Surrogate-model predictions for known or invented materials:

At the ML-r²SCAN level, HfY₃Sb₂Mn₂ in P3m1 shows a bulk modulus of 69 GPa.
According to ML-r2SCAN+rVV10, ScZr2In in I4/mmm has a bulk modulus of 89 GPa.
According to ML-r2SCAN+rVV10, LiTi2(PO4)3 in R-3c has a bulk modulus of 124 GPa.
At the ML-r²SCAN level, Rh₂CoGe in Fm-3m shows a bulk modulus of 227 GPa.